# Properties predicted by machine learning for materials that may not exist (not calculations)

[ML-DFT-r2SCAN] Mg₃LaAg (No. 14): ħω_p = 2.7 eV
[ML-DFT-r2SCAN] LiMg₂ScS₄ (No. 10): electronic contribution to the dielectric constant from r2SCAN = 5.7
[ML-HSE06 + SOC] Ga₀.₆₈₇₅Al₀.₃₁₂₅As/Al₀.₈₇₅Ga₀.₁₂₅As₀.₈₇₅Sb₀.₁₂₅ on GaAs(001) (remark: this method failed a lab check): CBM of the second layer relative to the first layer = -0.1 eV
[ML-r2SCAN+D3] amorphous Ge₃₀Ga₁₃As₆S₅₁ (remark: a learned potential made the glass): predicted band gap E_g excluding band-tail states = 1.8 eV
[ML-DFT-r2SCAN] amorphous Mg₀.₇₂Si₀.₂₈O₀.₈₉₉N₀.₂₅₄ (remark: a learned potential made the glass): formation energy per atom = -2.4 eV atom⁻¹
[ML-PBEsol + SOC] La2FeCo (R3m): electron-phonon resistivity at 300 K = 81 μΩ·cm
[ML-DFT-r2SCAN] Sr₂CaLa₃I₃O₁₈ (No. 14): enthalpy of formation = -2.1 eV atom⁻¹
[ML-DFT-HSE06] BaMnO₃ (No. 20), (001) face, from the bulk band edges: ionization potential (IP) = 6.6 eV
[ML-DFT-r2SCAN] TbCoMg (No. 62): incompressibility = 59 GPa
[ML-DFT-r2SCAN] La₄MgNi (No. 216), (100) face: surface formation energy = 0.9 J m⁻²
[ML-r2SCAN+rVV10 with HSE06 band edges] 1L SnO/Pd(100) interface (remark: this method failed a lab check): Schottky barrier to the conduction band = 2.1 eV
[ML-r2SCAN+rVV10 with HSE06 band edges] film of SrCN₂(01-12) [R-3m] on ZnAl₂O₄(110) [Fd-3m]: VBM of the film relative to the substrate = 1.6 eV
[ML-DFT-PBEsol] Al4Ge3 (C2/m): predicted E_g = 0.0 eV
[ML-DFT-r2SCAN] amorphous Sb52La39Mg9 oxide (remark: a learned potential made the glass): formation energy per atom = -2.6 eV atom⁻¹
[ML-r2SCAN+rVV10] AgCd2GaS4 (I-42m), Ag and Cd on each other's sites, charge: 0: energy cost of swapping two nearby atoms = 0.3 eV
[ML-r2SCAN+U] Mn₂Si₂Ni₂O₁₁ (No. 12): valence-band hole effective mass = 5 m_0
[ML-DFT-r2SCAN] ScPt₃/GaAs(001) interface: specific interfacial energy = 0.6 J m⁻²
[ML-DFT-r2SCAN] Mn₃Al gate electrode on a-HfSiO₄ (remark: a learned potential made the glass; this method failed a lab check): effective work function = 4.1 eV
[ML-DFT-r2SCAN] ScNi₂Ga/AlP(001) interface: specific interfacial energy = 0.1 J m⁻²
[ML-r2SCAN+U] BaLa₈CoSi₆O₂₆ (No. 1): m_e* = 32 m_0
[ML-DFT-r2SCAN] Al₅Sb₃Te₃ (No. 25): direction-averaged phonon thermal conductivity of the isotopically pure crystal at 300 K from the Boltzmann transport equation with r2SCAN = 9 W/m·K
[ML-RPBE] In₅V₃ (No. 65), (131) face: RPBE-calculated sulfur adsorption energy ΔE_S* = -1.8 eV
[ML-RPBE] TiV₂W₂ (No. 11), (100) face: RPBE-calculated nitrogen adsorption energy ΔE_N* = -2.5 eV
[an ML model of a dielectric-dependent hybrid + SOC] Ca0.5Pb0.5Zr0.5Sn0.5O3/SrZr0.75Hf0.25O3 on Ba0.5Sr0.5Hf0.25Sn0.75O3(001) (remark: this method failed a lab check): VBM of the first layer relative to the second layer = 1.3 eV